Please note that all values here are machine-learned estimates of the indicated method's results, not actual calculations or measurements. Some random noise has been added.

The segregation energy (negative when the best interface site is more stable than a site inside the semiconductor) for one Hf atom in an interstitial position where amorphous Nb2O5 meets Si(001) (remark: an idealized interface; a learned potential made the glass), according to ML-r2SCAN, is -3.8 eV.
The value we adopt for the ML-HSE06 defect-pair binding energy (all species neutral, positive for attraction) of a vacant Si site directly beside Au at a site normally held by Si in SiGe is about 1.3 eV.
This section concerns the Bi/Si(111) interface with interstitial Pd (remark: an idealized interface), whose segregation energy (dopant energy at the best interface site minus that inside the semiconductor) in ML-r2SCAN is -1.12 eV.
With the ML-r2SCAN functional, the interfacial segregation energy (energy at the preferred interface site, taking the semiconductor interior as zero) for an interface between Ni3Sb and Si(001) containing interstitial Pt (remark: an idealized interface) works out to -2.2 eV.
With ML-HSE06, the pair binding energy for the W_i defect and Mn occupying one Si site side by side in Si (Fd-3m) (remark: all defects neutral) is about 2.3 eV.
For the neutral-pair binding energy for Al at an interstitial site immediately neighbouring Ga occupying one Ca site in CaF2 (Fm-3m), the ML-HSE06 value is 2.4 eV.
What does ML-HSE06 give for the defect-defect binding energy of a single Ni interstitial and the B_i defect side by side in SiGe, ordered as zinc blende (the real alloy is random) (remark: all defects neutral)? about 1.6 eV.
For the nearest-neighbour pair of a single La atom replacing Ge and C substituting for Ge in germanium, the ML-HSE06 binding energy (neutral pair relative to its separate neutral parts, positive if bound) is 1.5 eV.
